Estimates from a network trained on simulations for known or invented materials:

At the ML-r²SCAN level, HRuRh2B in P4/mmm shows a 13 component of the elastic stiffness tensor in Voigt notation of 162 GPa.
At the ML-r²SCAN level, Ta3Ir3Bi2 in P3m1 shows a 13 component of the elastic stiffness tensor in Voigt notation of 91 GPa.
At the ML-r²SCAN level, IrPt3Sc2Si4 in P-4m2 shows a 13 component of the elastic stiffness tensor in Voigt notation of 149 GPa.
At the ML-r²SCAN level, Na3U2NpN6 in C2/m shows a 13 component of the elastic stiffness tensor in Voigt notation of 45 GPa.
According to ML-r²SCAN, CrV in Imma has a 13 component of the elastic stiffness tensor in Voigt notation of 65 GPa.
According to ML-r²SCAN+U, NiPdW2O6 in Pccn has a 13 component of the elastic stiffness tensor in Voigt notation of 125 GPa.
According to ML-r²SCAN, Cu2Lu2O5PRu in R-3m has a 13 component of the elastic stiffness tensor in Voigt notation of 106 GPa.
According to ML-r²SCAN, Mg3Rh8Sr2Zn3 in P4/mmm has a 13 component of the elastic stiffness tensor in Voigt notation of 80 GPa.